Q: What does ML-r2SCAN with HSE06 band edges give for the ScIr2–GaN(10-10) interface (remark: this method failed a lab check)?
A: The n-type SBH is 1.29 eV.

Task: estimate the ML-r2SCAN with HSE06 band edges result for the TaC–ZnO(000-1) interface (remark: this method failed a lab check).
Answer: n-type SBH -0.02 eV

Q: What does ML-r2SCAN with HSE06 band edges give for TiPt8 on AlGaN2(000-1) (remark: this method failed a lab check)?
A: The n-type SBH is 1.89 eV.

Task: estimate the ML-r2SCAN with HSE06 band edges result for WRh3 on ZnO(000-1) (remark: this method failed a lab check).
Answer: n-type SBH 0.19 eV

Task: estimate the ML-r2SCAN with HSE06 band edges result for ScSn2 on GaN(0001) (remark: this method failed a lab check).
Answer: n-type SBH 0.88 eV

Q: What does ML-r2SCAN with HSE06 band edges give for the IrSn2–Ge(111) interface (remark: this method failed a lab check)?
A: The n-type SBH is 0.70 eV.

Task: estimate the ML-r2SCAN with HSE06 band edges result for Zr2Ag on Si(001), with segregated Ba (remark: this method failed a lab check).
Answer: n-type SBH 0.20 eV

Q: What does ML-r2SCAN with HSE06 band edges give for the AuGa–InGaAs2(001) interface (remark: this method failed a lab check)?
A: The n-type SBH is 0.05 eV.

Task: estimate the ML-r2SCAN with HSE06 band edges result for IrO2 on Si(110) (remark: this method failed a lab check).
Answer: n-type SBH 0.46 eV

Task: estimate the ML-r2SCAN with HSE06 band edges result for TiAl2 on GaN(000-1) (remark: this method failed a lab check).
Answer: n-type SBH 0.52 eV

Q: What does ML-r2SCAN with HSE06 band edges give for MnSi on diamond(111) (remark: this method failed a lab check)?
A: The n-type SBH is 4.28 eV.

Q: What does ML-r2SCAN with HSE06 band edges give for the BeCu–4H-SiC(000-1) interface (remark: this method failed a lab check)?
A: The n-type SBH is 2.00 eV.

Q: What does ML-r2SCAN with HSE06 band edges give for the TaNi2–c-BN(001) interface (remark: this method failed a lab check)?
A: The n-type SBH is 3.30 eV.

Q: What does ML-r2SCAN with HSE06 band edges give for the Ni2B–β-Ga2O3(-201) interface (remark: this method failed a lab check)?
A: The n-type SBH is 0.12 eV.

Q: What does ML-r2SCAN with HSE06 band edges give for the Fe2CuGe2–Ge(001) interface (remark: this method failed a lab check)?
A: The n-type SBH is 0.58 eV.

Task: estimate the ML-r2SCAN with HSE06 band edges result for the V3Si–GaN(000-1) interface (remark: this method failed a lab check).
Answer: n-type SBH 0.78 eV

Task: estimate the ML-r2SCAN with HSE06 band edges result for the IrGa–AlGaN2(0001) interface (remark: this method failed a lab check).
Answer: n-type SBH 1.74 eV

Q: What does ML-r2SCAN with HSE06 band edges give for the TiRu–O-terminated diamond(110) interface (remark: this method failed a lab check)?
A: The n-type SBH is 3.45 eV.

Q: What does ML-r2SCAN with HSE06 band edges give for the Ir–GaN(10-10) interface (remark: this method failed a lab check)?
A: The n-type SBH is 1.48 eV.

Q: What does ML-r2SCAN with HSE06 band edges give for the Sc3In–Si(001) interface, with Al segregation (remark: this method failed a lab check)?
A: The n-type SBH is 0.18 eV.

Task: estimate the ML-r2SCAN with HSE06 band edges result for the ZrVSi–ZnO(000-1) interface (remark: this method failed a lab check).
Answer: n-type SBH 0.18 eV

Task: estimate the ML-r2SCAN with HSE06 band edges result for the YCu2–BAs(001) interface (remark: this method failed a lab check).
Answer: n-type SBH 1.08 eV

Task: estimate the ML-r2SCAN with HSE06 band edges result for the Ni2In–BeTe(110) interface (remark: this method failed a lab check).
Answer: n-type SBH 1.74 eV

Task: estimate the ML-r2SCAN with HSE06 band edges result for the Hf3Ge2–Si(110) interface (remark: this method failed a lab check).
Answer: n-type SBH 0.35 eV

Task: estimate the ML-r2SCAN with HSE06 band edges result for the YGe–F-terminated diamond(110) interface (remark: this method failed a lab check).
Answer: n-type SBH 0.86 eV

Q: What does ML-r2SCAN with HSE06 band edges give for the MoIr3–AlN(10-10) interface (remark: this method failed a lab check)?
A: The n-type SBH is 3.06 eV.

Q: What does ML-r2SCAN with HSE06 band edges give for the Ti5Si3–GaN(000-1) interface (remark: this method failed a lab check)?
A: The n-type SBH is 0.80 eV.

Task: estimate the ML-r2SCAN with HSE06 band edges result for the Ti2N–Ge(001) interface (remark: this method failed a lab check).
Answer: n-type SBH 0.54 eV

Task: estimate the ML-r2SCAN with HSE06 band edges result for the Os–β-Ga2O3(001) interface (remark: this method failed a lab check).
Answer: n-type SBH 1.08 eV

Q: What does ML-r2SCAN with HSE06 band edges give for the V3Ge–4H-SiC(000-1) interface (remark: this method failed a lab check)?
A: The n-type SBH is 1.33 eV.

Task: estimate the ML-r2SCAN with HSE06 band edges result for La5Si3 on 4H-SiC(0001) (remark: this method failed a lab check).
Answer: n-type SBH 1.06 eV

Task: estimate the ML-r2SCAN with HSE06 band edges result for ZrNi2Ga on Si(110) (remark: this method failed a lab check).
Answer: n-type SBH 0.39 eV